Surrogate-model predictions

## ilmenite-type CaSnO₃(10-14) deposited on tetragonal AlGaAs₂(100) [zincblende (110)]
surrogate r²SCAN+rVV10 results
work of separation (WoS): 1.82 J/m^2

## tetragonal PrOCl(001) deposited on cubic ZnS(110)
surrogate r²SCAN+rVV10 results
work of separation (WoS): 0.24 J/m^2

## cubic Cu₃Au(111) deposited on cubic YH₂(110)
surrogate r²SCAN+rVV10 results
work of separation (WoS): 1.97 J/m^2

## trigonal GaPO₄(0001) deposited on rhombohedral Y₆WO₁₂(10-11)
surrogate r²SCAN+rVV10 results
work of separation (WoS): 2.72 J/m^2

## tetragonal Nb₂₁S₈(110) deposited on η′-Cu₆Sn₅(001)
surrogate r²SCAN+rVV10 results
work of separation (WoS): 3.58 J/m^2

## P63/mmc Hf(0001) on R-3c GaF3(0001)
surrogate r²SCAN+rVV10 results
remark: this method failed a lab check: work of separation
work of separation (WoS): 3.07 J/m^2

## P-43m Cu3TaS4(110) on Fm-3m NaI(110)
surrogate r²SCAN+rVV10 results
work of separation (WoS): 0.5 J/m^2

## Sr(111) on B-ended NbB2(0001) (aluminium diboride structure)
surrogate r²SCAN+rVV10 results
remark: this method has passed no lab check, and failed one on pairs that react
interfacial cleavage energy: 2.82 J/m^2

## tetragonal Ta₂B(101) deposited on tetragonal TiSb₂(110)
surrogate r²SCAN+rVV10 results
work of separation (WoS): 3.22 J/m^2

## CsCl-type TlCl(100) deposited on hexagonal ZnO(10-10)
surrogate r²SCAN+rVV10 results
work of separation (WoS): 0.45 J/m^2

## cubic FeCo(110) deposited on cubic SrS(100)
surrogate r²SCAN+rVV10 results
remark: this method failed a lab check: work of separation
work of separation (WoS): 1.01 J/m^2

## orthorhombic FeB(110) deposited on tetragonal Ba₃In₂O₆(001)
surrogate r²SCAN+rVV10 results
remark: this method failed a lab check: work of separation
work of separation (WoS): 1.33 J/m^2

## tetragonal BaS₃(101) deposited on cubic AlAs(111)A
surrogate r²SCAN+rVV10 results
work of separation (WoS): 0.68 J/m^2

## palmierite-type Sr₃V₂O₈(01-12) deposited on cubic Cu₃VS₄(110)
surrogate r²SCAN+rVV10 results
work of separation (WoS): 1.03 J/m^2

## trigonal PtSe₂(0001) deposited on trigonal CaCd₂As₂(0001)
surrogate r²SCAN+rVV10 results
remark: this method failed a lab check: work of separation
work of separation (WoS): 0.49 J/m^2

## Pbcn V2C(110) on P63/mmc TaS2(0001)
surrogate r²SCAN+rVV10 results
work of separation (WoS): 3.09 J/m^2

## cubic LuRh₂(100) deposited on tetragonal BiOBr(001)
surrogate r²SCAN+rVV10 results
remark: this method failed a lab check: work of separation
work of separation (WoS): 0.82 J/m^2

## hexagonal Nb₂AlC(0001) deposited on orthorhombic NiSi(011)
surrogate r²SCAN+rVV10 results
work of separation (WoS): 4.83 J/m^2

## Fm-3m Cu(100) on F-43m BeSe(110)
surrogate r²SCAN+rVV10 results
remark: this method failed a lab check: work of separation
work of separation (WoS): 1.04 J/m^2

## cubic Ti₂C(110) deposited on cubic GeTe(100)
surrogate r²SCAN+rVV10 results
remark: this method failed a lab check: work of separation
work of separation (WoS): 3.79 J/m^2

## Fm-3m Pb(100) on I-4 ZnGa2S4(100)
surrogate r²SCAN+rVV10 results
remark: this method failed a lab check: work of separation
work of separation (WoS): 0.43 J/m^2

## I41/amd Sn(110) on Imm2 SrSi6N8(110)
surrogate r²SCAN+rVV10 results
remark: this method failed a lab check: work of separation
work of separation (WoS): 1.6 J/m^2

## F-43m GaSb(111)A on P63mc CdSe(0001)A
surrogate r²SCAN+rVV10 results
work of separation (WoS): 0.91 J/m^2

## monoclinic TiO(201) deposited on trigonal Sc₂C(01-11)
surrogate r²SCAN+rVV10 results
work of separation (WoS): 2.01 J/m^2

## bcc Mo(110) deposited on tetragonal PaAs₂(001)
surrogate r²SCAN+rVV10 results
work of separation (WoS): 3.08 J/m^2

## hexagonal Nb₅N₆(0001) deposited on CsCl-type PrHg(111)
surrogate r²SCAN+rVV10 results
work of separation (WoS): 3.06 J/m^2

## P-3m1 SiTe2(01-11) on R-3 CaPdF6(11-20)
surrogate r²SCAN+rVV10 results
remark: this method failed a lab check: work of separation
work of separation (WoS): 1.37 J/m^2

## hexagonal PtSn(10-10) deposited on L21 Co₂FeAl(100)
surrogate r²SCAN+rVV10 results
work of separation (WoS): 2.9 J/m^2

## P-3m1 TiTe2(0001) on Pa-3 CuS2(110)
surrogate r²SCAN+rVV10 results
work of separation (WoS): 0.25 J/m^2

## orthorhombic HfSi₂(001) deposited on triclinic HfZrO₄(001) [baddeleyite (001)]
surrogate r²SCAN+rVV10 results
remark: this method failed a lab check: work of separation
work of separation (WoS): 1.7 J/m^2

## Td-WTe₂(001) deposited on orthorhombic BaAg₂(011)
surrogate r²SCAN+rVV10 results
work of separation (WoS): 0.79 J/m^2

## rutile IrO₂(100) deposited on fcc Pt(100)
surrogate r²SCAN+rVV10 results
work of separation (WoS): 2.55 J/m^2